* hexagonal Ti$_2$AlC(0001) deposited on tetragonal Ba$_2$ZrS$_4$(001): ML-r2SCAN+rVV10 with HSE06 band edges (remark: this method failed a lab check) electron barrier -1.1 eV
* cubic TiN(100) deposited on trigonal BaSb$_2$O$_6$(10$\bar{1}$1): ML-r2SCAN+rVV10 with HSE06 band edges (remark: this method failed a lab check) electron barrier 0.6 eV
* tetragonal W$_2$B(001) deposited on tetragonal ZrO$_2$(101): ML-r2SCAN+rVV10 with HSE06 band edges (remark: this method failed a lab check) electron barrier 1.6 eV
* monoclinic TaTe$_2$(20$\bar{1}$) deposited on rhombohedral RbNdO$_2$(0001): ML-r2SCAN+rVV10 with HSE06 band edges (remark: this method failed a lab check; 4f levels left out) electron barrier 4.1 eV
* P-6m2 WC(10-10) on P63mc InN(11-20): ML-r2SCAN+rVV10 with HSE06 band edges (remark: this method failed a lab check) electron barrier -0.9 eV
* cubic LaPd$_3$(111) deposited on tetragonal HfO$_2$(001): ML-r2SCAN+rVV10 with HSE06 band edges (remark: this method failed a lab check) electron barrier 1.7 eV
* hexagonal WC(11$\bar{2}$0) deposited on tetragonal Sr$_4$As$_2$O(101), lattice match 3: ML-r2SCAN+rVV10 with HSE06 band edges (remark: this method failed a lab check) electron barrier 0.3 eV
* P42/mnm RuO2(100) on R-3c Al2O3(0001): ML-r2SCAN+rVV10 with HSE06 band edges (remark: this method failed a lab check) electron barrier 5.6 eV
* Fm-3m TaN(100) on I-42d MgGeP2(110): ML-r2SCAN+rVV10 with HSE06 band edges (remark: this method failed a lab check) electron barrier 1.1 eV
* tetragonal Hf$_2$Ge(211) deposited on rhombohedral MgCN$_2$(11$\bar{2}$0): ML-r2SCAN+rVV10 with HSE06 band edges (remark: this method failed a lab check) electron barrier 2.0 eV
* hexagonal Pd$_2$Si(0001) deposited on cubic GaAs(111)B: ML-r2SCAN+rVV10 with HSE06 band edges (remark: this method failed a lab check) electron barrier 0.9 eV
* Im-3m Nb(110) on P-3m1 TiS2(0001): ML-r2SCAN+rVV10 with HSE06 band edges (remark: this method failed a lab check) electron barrier 0.2 eV
* P63/mmc Ta2GaC(0001) on Fm-3m Be2C(111): ML-r2SCAN+rVV10 with HSE06 band edges (remark: this method failed a lab check) electron barrier 1.0 eV
* Cmcm CaAg(001) on R-3 CrGeTe3(0001): ML-r2SCAN+rVV10 with HSE06 band edges (remark: this method failed a lab check) electron barrier 0.3 eV
* rhombohedral NiS(10$\bar{1}$1) deposited on orthorhombic PbZrO$_3$(001): ML-r2SCAN+rVV10 with HSE06 band edges (remark: this method failed a lab check) electron barrier 1.9 eV
* cubic NdZn(100) deposited on rhombohedral NaBiO$_3$(0001): ML-r2SCAN+rVV10 with HSE06 band edges (remark: this method failed a lab check; 4f levels left out) electron barrier -0.8 eV
* I4/mmm TaNi2(112) on Pm-3m Ca3SnO(100): ML-r2SCAN+rVV10 with HSE06 band edges (remark: this method failed a lab check) electron barrier 0.7 eV
* monoclinic Ta$_2$Te$_3$(20$\bar{1}$) deposited on tetragonal ThOTe(001): ML-r2SCAN+rVV10 with HSE06 band edges (remark: this method failed a lab check) electron barrier 0.2 eV
* hexagonal LaZn$_5$(11$\bar{2}$1) deposited on tetragonal Ba$_2$OTe(001): ML-r2SCAN+rVV10 with HSE06 band edges (remark: this method failed a lab check) electron barrier 0.4 eV
* TiSi$_2$(010) (Fddd) deposited on monoclinic CaAl$_4$O$_7$(100): ML-r2SCAN+rVV10 with HSE06 band edges (remark: this method failed a lab check) electron barrier 1.7 eV
* P42/mnm CrO2(100) on Fm-3m LiI(111): ML-r2SCAN+rVV10 with HSE06 band edges (remark: this method failed a lab check) electron barrier 4.5 eV
* cubic TaC(100) deposited on cubic CdF$_2$(110), lattice match 2: ML-r2SCAN+rVV10 with HSE06 band edges (remark: this method failed a lab check) electron barrier 0.1 eV
* orthorhombic PtSi(100) deposited on cubic CdTe(110): ML-r2SCAN+rVV10 with HSE06 band edges (remark: this method failed a lab check) electron barrier 0.4 eV
* trigonal Zr$_5$Te$_6$(10$\bar{1}$1) deposited on tetragonal AlGaAs$_2$(112) [zincblende (110)]: ML-r2SCAN+rVV10 with HSE06 band edges (remark: this method failed a lab check) electron barrier 0.8 eV